Task: estimate the ML-r2SCAN+rVV10 result for Ge2Sb2Co5 in P-3m1 (remark: without LO-TO splitting).
Answer: highest Γ-point phonon frequency 300 cm⁻¹

Task: estimate the ML-DFT-r2SCAN result for the (0 1 0) face of monoclinic Ba3RhIn in Pm, monoclinic.
Answer: surface energy per unit area 0.4 J/m²